These calculated values have been blurred a little, so none is exact

rhombohedral LaAlO$_3$ (space group No. 167), S interstitial migration, doubly negative by approximate DFT (r2SCAN) => migration barrier (in all three dimensions) 1.84 eV
monoclinic HfO2 (space group P21/c), C on O's site next to S on O's site by approximate hybrid DFT (HSE06) (remark: the host may rearrange around C_O–S_O(+8); C_O–S_O(+8) may not be converged; C_O–S_O(+6) may not be converged; a level of C_O–S_O may be missing) => transition level above valence band (+8/+6) 0.67 eV